Surrogate-model predictions for possibly hypothetical materials

Q: What does ML-r2SCAN+rVV10 with HSE06 band edges give for monolayer MoSSe (S side down) on Ru(11-20) (remark: this method failed a lab check)?
A: The n-type Schottky barrier is 0.8 eV.

Q: What does ML-r2SCAN+rVV10 with HSE06 band edges give for monolayer WSi2N4 on Td-WTe2 (remark: this method failed a lab check)?
A: The n-type Schottky barrier is 1.6 eV.